Machine-learning estimates, not calculations

With ML-r2SCAN, we obtain for C_i in the +2 charge state in litharge-type SnO a long-range migration barrier of 1.03 eV.